Estimates, from a fitted model

Columns: ML-estimated thermal expansion coefficient [10⁻⁶ K⁻¹]; ML-estimated thermal conductivity k [W/(m K)]; ML-estimated Debye temperature Θ_D [K]
KCrGe2O6 = 9.6 3.4 463
SiS0.97O0.03 = 8.7 4.9 339
Fe1.3Rh0.7 = 9.6 57 369
Mg6Sc3Al5Ge6O30 = 7.0 3.7 669
CoSe0.4Sb1.6 = 11.6 3.1 321
Sm2Cu0.99Mg0.01O4 = 12.5 4.7 392
SrNiGdO4 = 11.2 4.8 408
LiZr2BiO6 = 8.9 1.8 425
BaLiF1.68Cl1.12O0.1 = 30.7 1.7 332
LaGa3B4O12 = 7.8 4.1 544
GaCo3 = 12.9 32 368
R-3m PrNaS2 = 17.5 2.6 293
P63/mmc TiHfCdC = 8.4 27 362
P63mc Te7P3 = 17.2 1.5 142
MgSi0.98Ge0.02O3 = 7.9 9 856
Tm2Fe3H12Br6O9 = 17.1 1.5 268